Estimates, from a fitted model

For each compound: ML-estimated cell parameter a [ångströms]; ML-estimated highest phonon frequency [cm⁻¹]; ML-estimated volume per atom [Å³/atom]; ML-estimated volume modulus [GPa]
cubic FeNiYb [Fd-3m]: 7.28 245 16.04 100
RhAsS [P213]: 5.752 390 16.06 160
hexagonal CaNi6As4 [P-6m2]: 8.00 294 14.11 130
LiTbSn [P63mc]: 5.107 296 23.1 56
hexagonal C3In7N3 [P63mc]: 3.659 820 15.71 120
Ba2NiAgO5 [P4/mmm]: 5.495 652 14.97 80
CaZnPt3O8 [R-3m]: 6.82 652 12.69 110
cubic GdPbAu2 [Fm-3m]: 7.14 134 22.1 90
Sm3MnAlS7 [P63]: 9.90 448 21.4 66
NaCeSe2 [R-3m]: 4.443 195 27.7 39
TlTbSe2 [R-3m]: 4.164 162 28.7 42
tetragonal YBr0.75Cl0.25O [P4/nmm]: 3.954 571 19.43 46
rhombohedral Ba3LaCoReSeO12 [R-3m]: 6.004 889 14.80 90
cubic Li9O3N [Pm-3m]: 4.692 671 8.89 66
Ho2Mg2Sn [P4/mbm]: 8.14 239 25.6 54
tetragonal Zn4SnAs2 [I4/mcm]: 10.05 238 20.8 59